Q: What does ML-r2SCAN meta-GGA give for CaTe2O5 (P21/c)?
A: The valence-band density-of-states effective mass is 6.2 mₑ.

Q: What does ML-r2SCAN+rVV10 give for In(110) (I4/mmm) deposited on NbB(010) (Cmcm), lattice match 4?
A: The CPD is 0.12 eV.

Task: estimate the ML-HSE06 hybrid DFT result for the (110) surface plane of orthorhombic NaInTeS (I2<sub>1</sub>2<sub>1</sub>2<sub>1</sub>, orthorhombic) (from the bulk band edges).
Answer: electron affinity χ 3.40 eV

Task: estimate the ML-r2SCAN meta-GGA result for Pd2Ti2Ni (C2/m).
Answer: interband ε<sub>2</sub> at 5 eV 9.0